# Surrogate-model predictions for materials that may not exist

When IrIAl (space group Amm2) is calculated with ML-r2SCAN meta-GGA, the T_Debye is 181 K. When a-La0.55Si0.45O0.69N0.69 is calculated with ML-r²SCAN with HSE06's shift (remark: a learned potential made the glass; this method failed a lab check), the refractive index (633 nm) is 2.15. We ran ML-r2SCAN meta-GGA on AlPtRuV (space group Pmmm, #47) and found that its elastic constant C11 is 342 GPa. We ran ML-r2SCAN meta-GGA on a neutral vacancy on the Pt sublattice (VPt) in CoMg2Pt (space group Fm-3m, #225) (Pt-rich chemical potentials) and found that its ΔM_tot is 0.1 Bohr magnetons.